Estimates for ideal, clean interfaces

LaTaO4(100) (P2_1/c)/ZrSe3(001) (P2_1/m) junction; surrogate r²SCAN+rVV10; work of separation 0.52 J m⁻²